| Crystal | Symmetry | Case | Theory | Result |
|---|---|---|---|---|
| La3Fe4Si4 | I-43m | (110) surface | ML-RPBE | ΔE_C (RPBE) 1.65 eV |
| Mn3Zn5 | Cmmm | (221)-oriented surface | ML-RPBE | *OH adsorption energy ΔE from RPBE -0.50 eV |
| Sr2Ge | Pnma | (001)-oriented surface | ML-RPBE | *CO adsorption energy ΔE from RPBE -0.69 eV |
| Ba2AlNbO6 | Pmc21 | (110)-oriented surface | an ML model of the study of adsorption in HSE06 (starting from r²SCAN's structures) | ΔE_O* (HSE06) 2.11 eV |
| RhCu2Ga7 | P4/mnc | (111)-oriented surface | ML-r2SCAN meta-GGA | r²SCAN adsorption energy of H -0.17 eV |
| Mg14NpSc3 | P4/mbm | (401)-oriented surface | ML-RPBE | *CO adsorption energy ΔE from RPBE -1.69 eV |
| Sc4CN | R-3m | (0001)-oriented surface | ML-RPBE | ΔE_H (RPBE) -1.23 eV |
| FeCo7P8 | Pm | (11-1)-oriented surface | ML-RPBE | ΔE_H (RPBE) -0.12 eV |
| Fe2TiGa | I4/mmm | (411) surface | ML-RPBE | *CO adsorption energy ΔE from RPBE -1.92 eV |
| FeRhPd2 | P4/mmm | (103) surface | ML-r2SCAN meta-GGA | ΔE_NH3* (r2SCAN) -0.89 eV |
| Ho4Ga2Co3Si8 | Imm2 | (100) surface | ML-r2SCAN meta-GGA | ΔE_CH3* (r2SCAN) 0.08 eV |
| CdMn7O12 | Im-3 | (310) surface | ML-r2SCAN meta-GGA | r²SCAN adsorption energy of F -0.39 eV |